Estimated by a model fitted to DFT

CaSnO3(001) with a Pt(001) overlayer; ML-estimated r²SCAN+rVV10 (remark: this method failed a lab check: a work of adhesion's change between two substrates); separation work: 2.01 J m-2
Sc-terminated ScB2(11−21) with an In(101) overlayer; ML-estimated r²SCAN+rVV10 (remark: this method has passed no lab check, and failed one on pairs that react); separation work: 1.8 J m-2
CuAl(11-2)/tetragonal ZrO2(100) junction; ML-estimated r²SCAN+rVV10 (remark: this method failed a lab check: work of separation); ideal work of separation (W_sep): 1.54 J m-2
BaNbO3(100)/AuSn4(110) junction; ML-estimated r²SCAN+rVV10; ideal work of separation (W_sep): 1.05 J m-2